| Formula | Space group | System | Method | Remark | Result |
|---|---|---|---|---|---|
| tetragonal MgSiN2 | I-42d | Si interstitial (Si_i), at the allowed chemical potentials that minimize its formation energy | ML-r²SCAN with HSE06 band edges | further charges may be stable | midgap formation energy 6.70 eV |
| triclinic BaMo2Se4 | P-1 | vacant Mo site (Va_Mo), at the allowed chemical potentials that minimize its formation energy | ML-r²SCAN with HSE06 band edges | further charges may be stable | midgap formation energy 2.02 eV |
| monoclinic KSmGeP2S7 | Pc | H at an interstitial site (H_i) | an ML model of the study of a defect (r²SCAN, against HSE06's band edges) | further charges may be stable | ΔEf of the defect at midgap under optimal growth conditions for its formation 1.42 eV |
| monoclinic Ca3Ga2Sb4 | C2/c | Sb interstitial (Sb_i), at the allowed chemical potentials that minimize its formation energy | ML-r²SCAN with HSE06 band edges | further charges may be stable | midgap formation energy 1.30 eV |